Formula  Space group  Theory  Birefringence at 589 nm
RbTlHgI4  P21/m, #11  ML-r²SCAN+rVV10 shifted to the HSE06 gap  0.163
Cs3BaNaAlBi3  P-1  ML-r²SCAN shifted to the HSE06 gap + SOC  0.53
C8H24FeN2Sb10Zn4  I-4, #82  ML-r²SCAN+rVV10 shifted to the HSE06 gap  0.252
Tl2SnTeO6  Pbam  ML-r²SCAN shifted to the HSE06 gap  0.037
NaAgC2S2O6F6  P1, #1  ML-r²SCAN+rVV10 shifted to the HSE06 gap  0.047
CsK(NH2)2  Pnma, #62  ML-r²SCAN+rVV10 shifted to the HSE06 gap  0.037
K2NaSn3F12  P-1, #2  ML-r²SCAN shifted to the HSE06 gap  0.029
GdSb3Se6  P21/m, #11  ML-r²SCAN+rVV10 shifted to the HSE06 gap  0.53
BiMnS2Cl  C2/m, #12  ML-r²SCAN+rVV10 shifted to the HSE06 gap  0.34
K2Cu2TiTe4  C222, #21  ML-r²SCAN+rVV10 shifted to the HSE06 gap  0.36
Y2AgCuO4  P-6m2, #187  ML-r²SCAN+rVV10 shifted to the HSE06 gap  0.127
Cs2Ca(SeO3)2  P2  ML-r²SCAN shifted to the HSE06 gap  0.094
YCdSbO  P4/nmm, #129  ML-r²SCAN shifted to the HSE06 gap  0.26
CsZr2Cl7  P21, #4  ML-r²SCAN+rVV10 shifted to the HSE06 gap  0.47
KMg3ScSi3O10(OH)2  P1  ML-r²SCAN shifted to the HSE06 gap  0.0199
Ga2S3  P321  ML-r²SCAN shifted to the HSE06 gap  0.035
Al2Sn2S5  Pna21, #33  ML-r²SCAN shifted to the HSE06 gap  0.181
ScGaBiSbMoO8  P21  ML-r²SCAN+rVV10 shifted to the HSE06 gap  0.218
CsKCr2Fe3O9  P21/m, #11  ML-r²SCAN+U shifted to the HSE06 gap  0.203
Ca8SnPbS10  I4/m, #87  ML-r²SCAN shifted to the HSE06 gap  0.113
Al(SO3)Cl  Pbca  ML-r²SCAN+rVV10 shifted to the HSE06 gap  0.112
Rb2MnH9  P-62m, #189  ML-r²SCAN shifted to the HSE06 gap  0.0076
Ca2MnO3(AsO4)  Cm, #8  ML-r²SCAN+U shifted to the HSE06 gap  0.083
Sr2C3  Fdd2  ML-r²SCAN shifted to the HSE06 gap  1.11
RbTl3P2O4F8  Cm, #8  ML-r²SCAN shifted to the HSE06 gap  0.040
Ca5Se3O14  Cmce, #64  ML-r²SCAN shifted to the HSE06 gap  0.0155
SrMoF7  P21/c, #14  ML-r²SCAN+U shifted to the HSE06 gap  0.038
Cs2RbMg3H9  R-3m, #166  ML-r²SCAN shifted to the HSE06 gap  0.0074
Ba2SiAs2  P21/c, #14  ML-r²SCAN+rVV10 shifted to the HSE06 gap  0.71
KRbCO3  I-4, #82  ML-r²SCAN shifted to the HSE06 gap  0.075
SrMg2CoF8  P-1, #2  ML-r²SCAN+U shifted to the HSE06 gap  0.0209
BaMg2Se3  Cmcm, #63  ML-r²SCAN+rVV10 shifted to the HSE06 gap  0.050